Every entry in this file is a machine-learned estimate of what the listed functional would return, not a calculated or measured result. Some random noise has been added.

The estimated r2SCAN+rVV10 value of the relaxed work of separation for the interface between CoAl(110) and TiC(001) (rock salt structure) containing C at 2/3 monolayer coverage (remark: this method has passed no lab check, and failed one on pairs that react) is about 2.96 J/m².
If estimated HSE06 is used for the vacancy-centred MgV cluster in germanium after capturing the Mn_i defect, the resulting trap binding energy (last interstitial only, all species neutral, positive if trapped) is 1.9 eV.
The predicted neutral complex binding energy for crystalline InGaZnO4, with Ga and Zn ordered in rows containing a vacancy left by a missing In atom and the La_Zn substitutional defect as nearest neighbours, using estimated HSE06, is 2.7 eV.
The segregation energy per atom (most stable interface position minus a position inside the semiconductor) for Sn on the Si sublattice located at the Si(001)/Er5Si3 boundary (remark: an idealized interface), according to estimated r2SCAN, is -0.60 eV.
When the Sr(001)/rock salt-type TiC(001) interface with C at a dose of 1.3e15 cm^-2 (remark: this method has passed no lab check, and failed one on pairs that react) is treated with estimated r2SCAN+rVV10, the work of separation (relaxed, with the impurity staying on whichever surface gives the lower energy) is 1.2 J/m2.
Modelling a single B interstitial held at the vacancy-centred SiV cluster in Ge with estimated HSE06, one finds that the capture energy (drop in energy on adding one neutral interstitial to the neutral cluster) is 6.14 eV.
Method: estimated r2SCAN+rVV10; property: relaxed work of separation; structure: a film of Cu(001) on Si2N2O(010) (sinoite structure) with S at 1/3 monolayer coverage at the interface (remark: this method failed its lab check); value: 0.9 J/m2.
The estimated r2SCAN number for the dopant segregation energy (best interface site relative to the semiconductor interior, negative if the interface is preferred) of one B atom in place of a host Si atom at the V (bcc)/SiGe(110) interface (remark: an idealized interface) is -1.08 eV.
Q: What is the estimated HSE06 neutral-pair binding energy (positive when the pair is more stable than its separate neutral parts) for an interstitial F atom and the La_Si substitutional defect in adjacent positions in the hafnon, HfSiO4 lattice? A: 1.06 eV.
Estimated r2SCAN work of separation after relaxation for Bi(0001) in contact with calcium hexaboride-type LaB6(111) across an interface containing 6.7 H atoms per square nanometre (remark: not checked against measurements): 0.0 J/m².
When the Pd_i defect held at a vacancy decorated with two As on adjacent substitutional sites in silicon is treated with estimated HSE06, the neutral-interstitial binding energy is 3.0 eV.
With estimated r2SCAN+rVV10, the relaxed work of separation (impurity left on the energetically preferred surface) for an overlayer of Cu(001) on TiO2-ended cubic perovskite-type BaTiO3(001) with 12.6 atoms of F per square nanometre at the buried interface (remark: this method failed a lab check: a work of adhesion's change between two substrates) is 1.5 J/m².
If you need the pair binding energy for a substitutional N atom adjacent to the Zr_Si substitutional defect in silicon (remark: all defects neutral), estimated HSE06 gives 2.0 eV.
